Neural-network predictions for possibly hypothetical materials

With ML-r2SCAN+rVV10, we obtain for Li₁₀TmAlCl₈F₈ (I4̄m2) a me* of 1.22 mₑ.
Calculations on the AuIn₂ (111)/1L-GaTe junction with ML-r2SCAN+rVV10 with HSE06 band edges (remark: this method failed a lab check) yield an n-type Schottky barrier of 0.59 eV.